Output of a DFT surrogate:

Na2PdBr6 [R-3]
functional: ML-r2SCAN+rVV10
electron effective mass in the ab plane: 1.87 m₀

ZrNiAl3 [P21/m]
functional: ML-r2SCAN meta-GGA
ε2^inter(3 eV): 16.8